Predictions of a model fitted to DFT for materials that may not exist (not simulated directly).

With ML-r²SCAN, we obtain for V2Mo2C3 [C2/m] a L* (CIELAB colour) of 78.5.